Approximate values: calculated results with some random noise added.

We report the approximate r²SCAN three-dimensional migration energy for diffusion of interstitial Si in BN (F-43m, zinc-blende, q = 0) (remark: At the highest saddle the closed shell isn't the lowest electronic state) as about 5.9 eV.
This section concerns F on O's site next to interstitial O in hexagonal La2O3 (P-3m1) (remark: the host may rearrange around F_O–O_i(0); a level of F_O(0) may be missing), whose E_b (positive means attraction) for neutral pair from neutral constituents in approximate HSE06 is about 2.01 eV.
The work of adhesion W_adh for rigid separation obtained with approximate r²SCAN+rVV10 for the Pd(111)/BiOI monolayer contact is about 0.5 J/m2.
The approximate r²SCAN value of the grain boundary segregation free energy for Ni alloyed with Y (T = 550 K) is about -1.5 eV.
Approximate r²SCAN+rVV10 with HSE06 band edges | a PbBi2Te4/Bi2Te3 van der Waals heterostructure | conduction band offset (PbBi2Te4 relative to Bi2Te3) | -0.32 eV
